Surrogate-model predictions

Task: estimate the ML-predicted r2SCAN+rVV10 result for K2O(110) [Fm-3m] on SrBi2O4(100) [C2/m].
Answer: work of interfacial separation 0.39 J m-2

Q: What does ML-predicted r2SCAN+rVV10 give for Hf5Si3(0001) [P63/mcm] on CoSi2(111) [Fm-3m]?
A: The work of interfacial separation is 3.81 J m-2.

Q: What does ML-predicted r2SCAN+rVV10 give for LaMg3(110) [Fm-3m] on Nb3Ge(110) [Pm-3n]?
A: The work of interfacial separation is 2.83 J m-2.

Q: What does ML-predicted r2SCAN+rVV10 give for CuAl2(101) [I4/mcm] on CaAg(001) [Cmcm]?
A: The work of interfacial separation is 1.93 J m-2.

Task: estimate the ML-predicted r2SCAN+rVV10 result for ZnSnAs2(100) [I-42d] on CaHI(001) [P4/nmm].
Answer: work of interfacial separation 0.22 J m-2

Task: estimate the ML-predicted r2SCAN+rVV10 result for HfH2(101) [I4/mmm] on Ag2BaGeS4(001) [I-42m] (remark: this method failed a lab check: work of separation).
Answer: work of interfacial separation 1.12 J m-2

Task: estimate the ML-predicted r2SCAN+rVV10 result for Cu6Sn5(100) [C2/c] on Rb2TeCl6(110) [Fm-3m] (remark: this method failed a lab check: work of separation).
Answer: work of interfacial separation 0.39 J m-2

Q: What does ML-predicted r2SCAN+rVV10 give for Pnma SrTa2O6(100) on Pnma CaZrO3(001)?
A: The work of interfacial separation is 2.5 J m-2.